1. DyYZr₂O₇ (Imma): ML-r2SCAN mean electron effective mass 0.80 electron masses